Values estimated by a neural network (not calculations):

## Ni dissolved in Ru at 550 K
ML-DFT-r2SCAN results
ΔG_seg (bulk → GB): -0.38 eV